# Learned estimates of DFT results for possibly hypothetical materials (not calculations)

ML-DFT (r2SCAN) run on A15 CoV3, neutral vacancy on the cobalt sublattice, Co-rich chemical potentials finished: formation enthalpy = 3.87 eV
ML-r2SCAN+U+rVV10 run on CoNO6Te (P21212), neutral vacancy on the oxygen sublattice, O-rich chemical potentials finished: formation enthalpy = 1.56 eV
ML-DFT (r2SCAN) run on C4FNa5O16Tb4 (I-4), neutral vacancy on the oxygen sublattice, O-rich chemical potentials finished: formation enthalpy = 4.77 eV
ML-DFT (r2SCAN) run on IrS8W6 (R-3), neutral vacancy on the sulfur sublattice, S-rich chemical potentials finished: formation enthalpy = 2.87 eV